amorphous Si11Sb4Se76S9 was studied in ML-r2SCAN+D3 (remark: a learned potential made the glass), where its estimated gap without tail states equals 1.67 eV.
Within ML-HSE06, glassy magnesium tantalum silicon oxide (Ta/(Mg+Ta+Si) = 0.24, Si/(Mg+Ta+Si) = 0.14) (remark: a learned potential made the glass) is found to have an estimated gap with tail states of 5.11 eV.
Within ML-HSE06, glassy yttrium magnesium silicon oxide (Mg/(Y+Mg+Si) = 0.41, Si/(Y+Mg+Si) = 0.05) (remark: a learned potential made the glass) is found to have an estimated gap with tail states of 4.78 eV.
Within ML-HSE06, amorphous Si81Sr17Mg2 oxide (remark: a learned potential made the glass) is found to have an estimated gap with tail states of 5.47 eV.
glassy S-Se-Si (6 at.% Se and 5 at.% Si, balance S) was studied in ML-HSE06 (remark: a learned potential made the glass), where its estimated gap without tail states equals 3.27 eV.
amorphous Ge48S52 was studied in ML-HSE06 (remark: a learned potential made the glass), where its estimated gap without tail states equals 2.17 eV.
amorphous Ge41As12Si47 was studied in ML-r2SCAN+D3 (remark: a learned potential made the glass), where its estimated gap without tail states equals 1.57 eV.
amorphous Si70Sr30 oxynitride with 40% N was studied in ML-r2SCAN (remark: a learned potential made the glass), where its estimated gap with tail states equals 3.26 eV.
Within ML-r2SCAN+D3, amorphous Ge20Sb16As4Te60 (remark: a learned potential made the glass) is found to have an estimated gap without tail states of 0.95 eV.
Within ML-r2SCAN+D3, glassy Ge-Te-Ga-S (33 at.% Te, 17 at.% Ga and 13 at.% S, balance Ge) (remark: a learned potential made the glass) is found to have an estimated gap without tail states of 1.22 eV.
Within ML-HSE06, glassy As-Te-Si (39 at.% Te and 12 at.% Si, balance As) (remark: a learned potential made the glass) is found to have an estimated gap without tail states of 1.54 eV.
glassy magnesium yttrium silicon oxide (Y/(Mg+Y+Si) = 0.28, Si/(Mg+Y+Si) = 0.04) was studied in ML-HSE06 (remark: a learned potential made the glass), where its estimated gap with tail states equals 4.63 eV.
Within ML-HSE06, amorphous S55Mg45 oxide (remark: a learned potential made the glass) is found to have an estimated gap with tail states of 5.54 eV.
Within ML-r2SCAN, glassy SiAlYON (16.5 at.% Si, 13.5 at.% Al, 7.5 at.% Y, 58.1 at.% O and 4.4 at.% N) (remark: a learned potential made the glass) is found to have an estimated gap with tail states of 4.02 eV.
Within ML-HSE06, glassy SiYTaON (26.4 at.% Si, 5.6 at.% Y, 5.2 at.% Ta, 40.2 at.% O and 22.6 at.% N) (remark: a learned potential made the glass) is found to have an estimated gap with tail states of 3.72 eV.
glassy SiLaON (20 at.% Si, 19.2 at.% La, 44.3 at.% O and 16.4 at.% N) was studied in ML-HSE06 (remark: a learned potential made the glass), where its estimated gap with tail states equals 4.28 eV.